Values estimated by a neural network (not first-principles results):

[ML-r²SCAN] amorphous SiO2/HfO2 stack with an oxide layer whose cations are 75% phosphorus and 25% lanthanum (remark: a learned potential made the glass; this method failed a lab check; the HfO2 is largely crystalline): shift in threshold voltage = -0.541 V
[ML-r²SCAN] amorphous SiO2/HfO2 stack with an oxide layer whose cations are 75% promethium and 25% niobium (remark: a learned potential made the glass; this method failed a lab check; the HfO2 is largely crystalline): shift in threshold voltage = -0.404 V
[ML-r²SCAN] amorphous SiO2/HfO2 stack with an oxide layer whose cations are 75% yttrium and 25% magnesium (remark: a learned potential made the glass; this method failed a lab check; the HfO2 is largely crystalline): shift in threshold voltage = -0.390 V
[ML-r²SCAN] amorphous SiO2/HfO2 stack with an oxide layer whose cations are 50% sodium and 50% lead (remark: a learned potential made the glass; this method failed a lab check; the HfO2 is largely crystalline): shift in threshold voltage = -1.279 V
[ML-r²SCAN] amorphous SiO2/HfO2 stack with an oxide layer whose cations are 75% tantalum and 25% silver (remark: a learned potential made the glass; this method failed a lab check; the HfO2 is largely crystalline): shift in threshold voltage = -0.496 V
[ML-r²SCAN] amorphous SiO2/HfO2 stack with an oxide layer whose cations are 75% samarium and 25% lanthanum (remark: a learned potential made the glass; this method failed a lab check; the HfO2 is largely crystalline): shift in threshold voltage = -0.537 V
[ML-r²SCAN] amorphous SiO2/HfO2 with an oxide layer of 75% Na and 25% V (remark: a learned potential made the glass; this method failed a lab check; the HfO2 is largely crystalline): shift in threshold voltage = -1.340 V
[ML-r²SCAN] amorphous SiO2/HfO2 stack with an oxide layer whose cations are 75% lanthanum and 25% beryllium (remark: a learned potential made the glass; this method failed a lab check; the HfO2 is largely crystalline): shift in threshold voltage = -0.515 V
[ML-r²SCAN] amorphous SiO2/HfO2 stack with an oxide layer whose cations are 75% barium and 25% gadolinium (remark: a learned potential made the glass; this method failed a lab check; the HfO2 is largely crystalline): shift in threshold voltage = -1.159 V
[ML-r²SCAN] amorphous SiO2/HfO2 with an oxide layer of 75% Li and 25% Nb (remark: a learned potential made the glass; this method failed a lab check; the HfO2 is largely crystalline): shift in threshold voltage = -0.805 V
[ML-r²SCAN] amorphous SiO2/HfO2 stack with an oxide layer whose cations are 75% niobium and 25% vanadium (remark: a learned potential made the glass; this method failed a lab check; the HfO2 is largely crystalline): shift in threshold voltage = -0.276 V
[ML-r²SCAN] amorphous SiO2/HfO2 stack with an oxide layer whose cations are 75% tantalum and 25% carbon (remark: a learned potential made the glass; this method failed a lab check; the HfO2 is largely crystalline): shift in threshold voltage = -0.316 V
[ML-r²SCAN] amorphous SiO2/HfO2 stack with an oxide layer whose cations are 75% yttrium and 25% cerium (remark: a learned potential made the glass; this method failed a lab check; the HfO2 is largely crystalline): shift in threshold voltage = -0.442 V
[ML-r²SCAN] amorphous SiO2/HfO2 with a mixed-oxide dipole layer (50% Eu, 50% Nb, 10.9×10¹⁴ cations/cm²) (remark: a learned potential made the glass; this method failed a lab check; the HfO2 is largely crystalline): shift in threshold voltage = -0.236 V
[ML-r²SCAN] amorphous SiO2/HfO2 stack with an oxide layer whose cations are 75% silver and 25% calcium (remark: a learned potential made the glass; this method failed a lab check; the HfO2 is largely crystalline): shift in threshold voltage = -0.977 V
[ML-r²SCAN] amorphous SiO2/HfO2 with an oxide layer of 50% Dy and 50% Li (remark: a learned potential made the glass; this method failed a lab check; the HfO2 is largely crystalline): shift in threshold voltage = -0.677 V